Estimates, from a fitted model

Columns: ML-estimated formation enthalpy [eV/atom]; ML-estimated highest Γ-point phonon frequency [cm⁻¹]; ML-estimated thermal conductivity [W/(m K)]
Gd0.96Sm0.04H2.9 (P-3c1) = -0.63, 1542, 4.28
Ir3SO5 (Cmc21) = -0.9, 806, 13.5
LuCdNi4 = -0.36, 296, 27.8
Sn0.7Cd0.3Te = -0.33, 86.3, 0.88
Cu2SiO4 = -1.8, 955, 5.4
CsTlBr4 (cesium tetrabromothallate(III)) = -1.1, 203, 0.369
Li3WN3 = -0.76, 946, 4.69
Na8ZrO6 = -2.1, 514, 3.67
Lu6Te2Cl4 = -1.7, 239, 6.0
VGaPd2 (Fm-3m) = -0.43, 209, 9.4
Ti2NiPd = -0.43, 267, 13.6
Si2O3 (silicon sesquioxide) = -2.7, 1101, 14.1
Cd3TlO = -0.37, 222, 11.2
Sm4NiP = -0.71, 236, 1.19
H2MoO4 = -1.5, 2399, 2.44
PrP4 = -0.78, 472, 3.17
Be2Mo (P63/mmc) = -0.32, 699, 44.3
Cd4Se7 = -0.46, 227, 1.32
Zn2C = 0.15, 438, 13.6
TaClF10 = -2.1, 923, 0.98
Mg(AlF4)2 = -3.9, 716, 7.6
NaCdBr3 = -1.4, 201, 0.62
HfAgFe2Au = -0.19, 251, 13.8
Sb8Se9 = -0.23, 203, 0.97
ErOF (erbium oxyfluoride) = -4.2, 525, 5.3
HfAgSeN = -1.1, 540, 1.78
NiH2 (nickel dihydride) = 0.01, 1176, 40.3
AsNi5 (P6/mmm) = -0.17, 298, 20.4
ZrAu = -0.59, 178, 36.9
Mo0.33Pt1.67 = -0.16, 191, 18.7
Cs2NaPrCl6 = -2.5, 262, 0.66
CsYF4 = -4.0, 441, 1.89